Br1 Ge19 H16 N1 O1 (P2$_{1}$) | ML-r²SCAN+rVV10 | average electron effective mass: 0.86 m0